Surrogate-model predictions for real and hypothetical materials (not simulated directly).

BaSiF6 (Fm-3m) / ML-r²SCAN / constant-volume specific heat capacity at 298 K 0.56 J/g·K
ScNi5 (P6/mmm) / ML-r²SCAN / average phonon frequency 196 cm⁻¹